According to an ML model of a learned potential, amorphous Ga24Se76 has a mass density ρm of 4.40 g/cc. According to ML-DFT-r2SCAN, the dilute limit of Mn doping in Ir [Fm-3m] has a solution energy referenced to the solute's elemental chemical potential of -0.92 eV. At the ML-DFT-r2SCAN level, Ni16Mo6Ge7 [P4mm] shows a G of 93 GPa. According to ML-r2SCAN+rVV10, the TaN-terminated Ta2N(−12−11)–Sn(100) interface (remark: this method failed a lab check) has a W_sep of 2.40 J/m². At the ML-DFT-HSE06 level, C15H9BrMnN3O3 [P-1] shows an estimated band-gap energy of 3.01 eV. At the ML-DD-r2SCANH level, CuAlZrO4 [P-1] shows an estimated band-gap energy of 3.94 eV. At the ML-DFT-HSE06 level, MnThSrS4 [P21] shows an estimated band-gap energy of 2.49 eV. According to ML-DFT-r2SCAN, melt-quenched amorphous Si0.61Sr0.33Sc0.06O1.64 (remark: a learned potential made the glass) has a formation energy per atom of -3.13 eV/atom. According to ML-DFT-HSE06, Hg3Pb2Be4Ti4O17 [P-1] has an estimated band-gap energy of 3.37 eV. At the ML-DFT-r2SCAN level, ZnMo4B [R3c] shows a G of 111 GPa. According to ML-DFT-r2SCAN, Ca3La2 [R-3m] has an E_f of 0.05 eV/atom. At the ML-RPBE level, a (112)-oriented surface of In3Ba2P3 [Pmmm] shows a hydrogen adsorption energy calculated with the RPBE functional of -0.13 eV. According to ML-r2SCAN+rVV10 with HSE06 band edges, Fm-3m VH2(111) on F-43m VFeSb(100) (remark: this method failed a lab check) has an n-type Schottky barrier height of 0.68 eV. According to ML-DFT-HSE06, a (110)-oriented surface of SnCa4As4 [P-43n] (from the bulk band edges) has an ionization energy of 3.61 eV. According to ML-r2SCAN with HSE06's shift, melt-quenched amorphous Hf0.45La0.25P0.23Sr0.07OxNy (N/(N+O) = 0.76) (remark: a learned potential made the glass; this method failed a lab check) has an estimated Tauc-plot optical bandgap of 3.11 eV. According to an ML model of a dielectric-dependent hybrid + spin-orbit coupling, Ba0.5Sr0.5ZrO3/BiLuO3, strained to La0.5Y0.5Al0.25Lu0.75O3 (001) (remark: this method failed a lab check) has an electron barrier from the first layer into the second layer of -0.52 eV. According to ML-DFT-r2SCAN, the In–Sc antisite pair in In6TiScS12 [P-3c1] (charge: 0) has a formation energy of a close antisite pair of -0.13 eV. According to ML-DFT-r2SCAN, AgZn on GaSb(001) has an interface energy of 0.64 J/m². At the ML-DFT-r2SCAN level, Ru9Cu47Ti2Sc2 [C2/m] shows a G of 59 GPa. At the ML-r2SCAN+rVV10 level, C26H46Si2 [P-1] shows an effective hole mass of 6.6 mₑ. According to ML-r2SCAN+rVV10 with HSE06 band edges, a C atom occupying a Se lattice site in Ge4Se9 [Pca21] (remark: further charges may be stable) has an ε(0/−1) − Ev of 1.58 eV. According to ML-DFT-r2SCAN, the interface between MgSi and a-HfO2, with 7 O/nm² at the interface (remark: a learned potential made the glass; this method failed a lab check) has a Φm,eff of 3.53 eV. At the ML-HSE06 + spin-orbit coupling level, AlAsP (P fraction 0.125)/In0.3125Al0.6875As0.125P0.875, strained to GaAs0.9375Sb0.0625 (001) (remark: this method failed a lab check) shows a hole barrier from the first layer into the second layer of 0.13 eV. According to ML-DFT-r2SCAN, melt-quenched amorphous Zr0.59Sr0.22La0.19OxNy (N/(N+O) = 0.43) (remark: a learned potential made the glass) has a static dielectric constant of 23.1.